Q: What does ML-r2SCAN+rVV10 give for amorphous 84.4SiO2–10.4Sc2O3–5.2Na2O (mol%) (remark: a learned potential made the glass)?
A: The E_form is -3.07 eV per atom.

Q: What does ML-r2SCAN+rVV10 give for an InSb(110)/Ga2S3(010) stack (remark: this method failed a lab check)?
A: The interface separation energy is 0.40 J m-2.

Q: What does ML-DFT-r2SCAN give for glassy Sr17.9Si14.5Ba10.3O57.3 (remark: a learned potential made the glass)?
A: The E_form is -3.13 eV per atom.

Q: What does ML-DFT-r2SCAN give for Sr4Ti2CoNi2Pd6Au8 (P1)?
A: The plasma frequency ωp is 2.47 eV.

Task: estimate the ML-r2SCAN+rVV10 result for the Ag(100)/WSSe monolayer (Se side down) contact.
Answer: work of separation without relaxation 0.66 J m-2

Task: estimate the ML-DFT-PBEsol result for the Ac6GaS4(110) surface (Cmcm).
Answer: surface energy per unit area 0.79 J m-2

Task: estimate the ML-DFT-r2SCAN result for BiVO4 (I4_1/a) (at 300 K).
Answer: isotopically pure lattice thermal conductivity 1.71 W/(m K)

Q: What does ML-DFT-r2SCAN give for Li3SrP2 (C2/m)?
A: The mh* is 0.69 m_0.

Task: estimate the ML-r2SCAN+rVV10 with HSE06 band edges result for I4/mmm TiAl3(101) on R-3 Ba2BiSbO6(11-20) (remark: this method failed a lab check).
Answer: barrier height ΦBn 0.70 eV

Task: estimate the ML-DFT-r2SCAN result for Er2O2Se (P-3m1).
Answer: low-frequency dielectric constant 13.1

Task: estimate the ML-r2SCAN+rVV10 result for glassy Si24.2Zn13.6O62.1 (remark: a learned potential made the glass).
Answer: E_form -2.56 eV per atom

Q: What does ML-DFT-r2SCAN give for CaAg9Al2 (I4_1/amd)?
A: The predicted band gap Eg is 0.00 eV.

Q: What does ML-r2SCAN+rVV10 give for glassy Si20.1La10.1B5.8O64 (remark: a learned potential made the glass)?
A: The E_form is -3.15 eV per atom.

Q: What does ML-DFT-r2SCAN give for Sc4SiSe3 (P2/c)?
A: The incompressibility is 82 GPa.

Task: estimate the ML-r2SCAN+rVV10 with HSE06 band edges result for P6/mmm TaB2(10-12) on C2/m Lu2Si2O7(110) (remark: this method failed a lab check).
Answer: barrier height ΦBn 1.94 eV

Task: estimate the ML-r2SCAN with HSE06 band edges result for a V_Se center in Sr4SeS3 (C2/m) (remark: further charges may be stable).
Answer: (0/−1) CTL above the VBM 3.61 eV